Estimated by a model fitted to DFT

surrogate r²SCAN+rVV10 gives monoclinic Hf2Te(100) on a cubic PrPt2(100) substrate an interface separation energy of 2.34 J m⁻².
surrogate r²SCAN+rVV10 gives rhombohedral RbLuS2(0001) on a tetragonal BiOBr(001) substrate an interface separation energy of 0.31 J m⁻².
surrogate r²SCAN+rVV10 gives orthorhombic PtSi(011) on a rhombohedral NaInS2(10-11) substrate (remark: this method failed a lab check: work of separation) an interface separation energy of 0.93 J m⁻².
surrogate r²SCAN+rVV10 gives cubic Ag(100) on a rhombohedral NaErS2(10-14) substrate (remark: this method failed a lab check: work of separation) an interface separation energy of 0.86 J m⁻².
surrogate r²SCAN+rVV10 gives monoclinic CoGe(100) on a hexagonal Ru(0001) substrate an interface separation energy of 3.91 J m⁻².
surrogate r²SCAN+rVV10 predicts that I4/mmm SnF4(001) on Pm-3m CsPbF3(110) has an interface separation energy of 0.27 J m⁻².
surrogate r²SCAN+rVV10 gives P63/mmc Li3As(0001) on F-43m AlP(111)B an interface separation energy of 0.64 J m⁻².
surrogate r²SCAN+rVV10 predicts that P42/mnm MoO2(100) on Fddd RuAl2(001) (remark: this method failed a lab check: work of separation) has an interface separation energy of 2.27 J m⁻².
surrogate r²SCAN+rVV10 predicts that Fm-3m KCl(100) on F-43m SiC(110) has an interface separation energy of 0.65 J m⁻².
surrogate r²SCAN+rVV10 gives cubic PtSn2(111) on a SnSe(100) (Pnma) substrate (remark: this method failed a lab check: work of separation) an interface separation energy of 0.56 J m⁻².
surrogate r²SCAN+rVV10 predicts that rhombohedral Bi3Se4(0001) on a hexagonal Zn(0001) substrate has an interface separation energy of 0.41 J m⁻².
surrogate r²SCAN+rVV10 predicts that rhombohedral CsICl2(01-12) on a cubic KTaO3(110) substrate has an interface separation energy of 0.46 J m⁻².